Estimated by a model fitted to DFT

With surrogate r²SCAN+rVV10, we obtain for Pnma SrRuO3(010) on P63/mcm Zr5Al3C(10-10) a work of interfacial separation of 4.39 J/m².

With surrogate r²SCAN+rVV10, we obtain for P3112 V6C5(0001) on Fm-3m HoTe(100) a work of interfacial separation of 2.2 J/m².